YPdIn (Pmmn), (021) surface by ML-r2SCAN meta-GGA -> E_surf 1.2 J m-2
a-GeO₂–SrO (69 mol% GeO₂, 31 mol% SrO) by ML-r2SCAN with HSE06's shift (remark: a learned potential made the glass; this method failed a lab check) -> predicted E_Tauc 4.4 eV
a-SiO₂–Al₂O₃–TiO₂–Ta₂O₅ (51.8 mol% SiO₂, 16.9 mol% Al₂O₃, 27.7 mol% TiO₂, 3.6 mol% Ta₂O₅) by ML-r2SCAN+rVV10 (remark: a learned potential made the glass) -> Young's modulus (Y) 83 GPa
single-layer MoTe₂–Be₀.₆B₀.₄O₁.₂ interface by ML-r2SCAN with hybrid band edges (remark: a learned potential made the glass; this method failed a lab check) -> CBO (Be₀.₆B₀.₄O₁.₂ relative to MoTe₂) 3.0 eV
a-SnO₂–Ga₂O₃–In₂O₃–ZrO₂ (71.4 mol% SnO₂, 11.3 mol% Ga₂O₃, 7.7 mol% In₂O₃, 9.5 mol% ZrO₂) by ML-r2SCAN meta-GGA (remark: a learned potential made the glass) -> static dielectric constant 15
film of B₆As(0001) on BaSi₂O₅(100) by ML-r2SCAN+rVV10 with HSE06 band edges -> VBO (B₆As relative to BaSi₂O₅) -0.3 eV
thulium tin nitride Tm₃Sn₃N (Pmm2) by ML-r2SCAN meta-GGA (remark: 4f levels left out) -> predicted E_gap 0.0 eV
potassium barium tantalum oxide KBa₂TaO₅ (I4/mcm), (100) surface by ML-r2SCAN meta-GGA -> IP 2.9 eV
a-Ge₂₃Si₂₈Se₄₉ (at.%) by ML-r2SCAN+D3 (remark: a learned potential made the glass) -> formation energy -0.2 eV atom⁻¹
strontium nickel phosphide SrNi₂P₂ (I4/mmm) by ML-r2SCAN meta-GGA -> predicted E_gap 0.0 eV
Ga₀.₆₈₇₅In₀.₃₁₂₅As/Al₀.₈₁₂₅In₀.₁₈₇₅As heterojunction grown on In₀.₂₅Al₀.₇₅As(001) by ML-HSE06 + SOC (remark: this method failed a lab check) -> VBO (In₀.₃₁₂₅Ga₀.₆₈₇₅As relative to In₀.₁₈₇₅Al₀.₈₁₂₅As) 0.5 eV
KH(100) contacted by PrCd(100), coincidence cell 2 by ML-r2SCAN+rVV10 with HSE06 band edges (remark: this method failed a lab check; 4f levels left out) -> barrier height ΦBn 0.7 eV
amorphous SiO2/HfO2 with an oxide layer of 75% Y and 25% Gd by ML-r2SCAN meta-GGA (remark: a learned potential made the glass; this method failed a lab check; the HfO2 is largely crystalline) -> ΔVt -0.41 V
barium iron antimonide Ba₃FeSb₃ (P6₃/m), (0001) surface, from the bulk band edges by ML-HSE06 hybrid DFT -> IP 3.3 eV
Mg(0001) on CeO2(111) (fluorite structure) by ML-r2SCAN+rVV10 with HSE06 band edges -> barrier height ΦBn 0.7 eV
yttrium nickel rhodium germanide Y₂Ni₄RhGe₃ (P-4m2) by ML-HSE06 hybrid DFT -> predicted E_gap 0.0 eV
ScPt3 on β-Ga2O3(100) by ML-r2SCAN with HSE06 band edges (remark: this method failed a lab check) -> barrier height ΦBn 0.4 eV
intermetallic Ag₅Al₆ (C2/m) by ML-r2SCAN meta-GGA -> incompressibility 96 GPa
ScMoSb3 (P-4c2) by ML-r2SCAN meta-GGA -> G-modulus 45 GPa
MgCdGe₂As₄ (I-4) by ML-HSE06 hybrid DFT -> high-frequency dielectric constant 11
ZnSe₂(110) on top of PdF₄(100), coincidence cell 2 by ML-r2SCAN+rVV10 (remark: this method failed a lab check) -> work of separation 1.7 J m-2
ScTaC (Pmmn), (001) surface by ML-r2SCAN meta-GGA -> C adsorption energy (r2SCAN) 1.3 eV
Nb₄CAs₃ (P6₃/mmc) by ML-r2SCAN meta-GGA -> incompressibility 196 GPa
intermetallic ZnV₆Al₅ (Cmmm) by ML-r2SCAN, quasi-harmonic to first order -> mean linear thermal expansion coefficient at room temperature from r2SCAN 10 ppm/°C
Pt(111) on top of ZrOS(110) by ML-r2SCAN+rVV10 (remark: this method failed a lab check) -> work of separation 1.8 J m-2
As dissolved in Co at 450 K by ML-r2SCAN meta-GGA -> ΔG_seg at grain boundaries -0.6 eV
P-4m2 InGaSb2(100) [zincblende (110)] on I4/mmm SrO2(001) by ML-r2SCAN+rVV10 with HSE06 band edges -> VBO (InGaSb₂ relative to SrO₂) 1.8 eV
R-3c Al2O3(0001) on Pnma SnS(100) by ML-r2SCAN+rVV10 (remark: this method failed a lab check) -> work of separation 0.8 J m-2
beryllium rhodium oxide BeRh₂O₄ (Pnma), point defect Mg_Rh by ML-r2SCAN with HSE06 band edges (remark: further charges may be stable) -> (0/−) level relative to the valence band maximum 0.7 eV
film of BaAu₂P₄(001) on InSe(0001) [P6₃/mmc] by ML-r2SCAN+rVV10 with HSE06 band edges -> VBO (BaAu₂P₄ relative to InSe) 0.7 eV
NbS₂–single-layer WS₂ interface by ML-r2SCAN+rVV10 with HSE06 band edges (remark: this method failed a lab check) -> barrier height ΦBn 2.0 eV
Th₂Lu₁₀Pt₃Al₂Sn₇Se₄₂ (P-3m1) by ML-r2SCAN meta-GGA -> predicted E_gap 0.8 eV